## cubic LiMg$_{2}$Pt intermetallic (#225), (111)-oriented surface
an ML model of the study of adsorption in HSE06 (starting from r2SCAN's structures) results
HSE06 adsorption energy of OH: -1.62 eV

## cubic molybdenum rhenium carbide (Mo$_{3}$Re$_{2}$C) (#213), (310)-oriented surface
ML-r2SCAN meta-GGA results
adsorption energy E$_{ads}$ of F at the r2SCAN level: -1.95 eV

## rhombohedral manganese platinum tungsten carbide (Mn$_{12}$Pt$_{8}$W$_{3}$C$_{6}$) (#166), (10$\bar{1}$1)-oriented surface
ML-BEEF-vdW, on RPBE's structures results
adsorption energy ΔE_H calculated with the BEEF-vdW functional: -0.53 eV

## trigonal ScRu$_{3}$Sn$_{2}$ intermetallic (#164), (10$\bar{1}$0)-oriented surface
ML-r2SCAN meta-GGA results
adsorption energy E$_{ads}$ of N at the r2SCAN level: -0.86 eV

## trigonal Mn$_{2}$V$_{3}$Sn intermetallic (#164), (11$\bar{2}$0)-oriented surface
ML-RPBE results
DFT-RPBE OH adsorption energy: -1.56 eV

## tetragonal tantalum molybdenum carbide (Ta$_{5}$MoC$_{4}$) (#99), (101)-oriented surface
an ML model of the study of adsorption in HSE06+D4 (starting from r2SCAN's structures) results
HSE06-D4 E$_{ad}$ of O: -2.35 eV

## orthorhombic Zr$_{4}$SiC$_{2}$ (#63), (001)-oriented surface
an ML model of the study of adsorption in HSE06 (starting from r2SCAN's structures) results
HSE06 adsorption energy of S: -3.79 eV

## La5Ge5Rh5C2N3 (P3m1), (0001) surface
ML-r2SCAN meta-GGA results
*NH$_{3}$ adsorption energy ΔE from r2SCAN: -1.00 eV

## hexagonal magnesium niobium boride (Mg$_{2}$NbB$_{6}$) (#191), (11$\bar{2}$2)-oriented surface
ML-r2SCAN meta-GGA results
*CO adsorption energy ΔE from r2SCAN: -1.99 eV

## tetragonal lithium selenide (LiSe$_{7}$) (#139), (001)-oriented surface
an ML model of the study of adsorption in HSE06 (starting from r2SCAN's structures) results
HSE06 adsorption energy of O: 1.99 eV

## orthorhombic AlGe$_{4}$C$_{4}$N (#31), (010)-oriented surface
an ML model of the study of adsorption in HSE06+D4 (starting from r2SCAN's structures) results
HSE06-D4 E$_{ad}$ of O: 1.44 eV

## Mn (P63/mmc), (11-23) surface
an ML model of the study of adsorption in HSE06+D4 (starting from r2SCAN's structures) results
HSE06-D4 E$_{ad}$ of S: -2.68 eV